actinium oxyfluoride (Pnma) was studied in ML-r2SCAN, where its hole mass equals 2.39 m_e.

CsRb3H4 (I4/mmm) was studied in ML-r²SCAN+rVV10, where its hole mass equals 0.85 m_e.

Within ML-r²SCAN+rVV10, Cs3KMg2Cl8 (P-3m1) is found to have a hole mass of 6.8 m_e.

Within ML-r2SCAN, V4SrAg2O12 (P4/nbm) is found to have a hole mass of 5.3 m_e.

C8H20N6NiS2 (P-1) was studied in ML-r²SCAN+rVV10, where its hole mass equals 14.7 m_e.

Cr6Sr4Ba2O21 (C2/m) was studied in ML-r²SCAN+U, where its hole mass equals 13.8 m_e.

C8H9N3O2 (P-1) was studied in ML-r²SCAN+rVV10, where its hole mass equals 7.6 m_e.

Cs8Na3Li21Se16 (Cm) was studied in ML-r²SCAN+rVV10, where its hole mass equals 1.57 m_e.